KTaO3/Ba0.5Pb0.5SnO3 grown on SrZr0.25Ti0.75O3(001) by an ML model of a dielectric-dependent hybrid+SOC (remark: this method failed a lab check) => conduction band discontinuity ΔEc (positive if higher in the second layer) -0.30 eV
I-43d Y2C3(110) on Fm-3m Ag(110) by ML-r²SCAN+rVV10 (remark: this method failed a lab check) => work of separation W_sep 2.02 J/m²
As2OF8 in I-4, no. 82 by ML-r²SCAN+rVV10 => electron band mass 0.87 m_0
La12Ge2TePdSe10S4 in P4mm, no. 99 by ML-r²SCAN+rVV10 => plasma frequency ωp 1.60 eV
BaHf7N10 in Pc, no. 7, N-site vacancy by ML-r²SCAN with HSE06 band edges (remark: further charges may be stable) => (0/-) level relative to the valence band maximum 2.55 eV
Al0.125Ga0.875As0.0625P0.9375/GaP grown on GaAs(001) by ML-HSE06+SOC (remark: this method failed a lab check) => valence band discontinuity ΔEv (positive if higher in the first layer) -0.05 eV
a-SiYON (32.4 at.% Si, 5.7 at.% Y, 39 at.% O and 22.9 at.% N) by an ML model of a learned potential => ρ_mass 3.04 g/cm³
CrTi2S4 in C2/m, no. 12 by ML-r2SCAN meta-GGA => bulk modulus B 78 GPa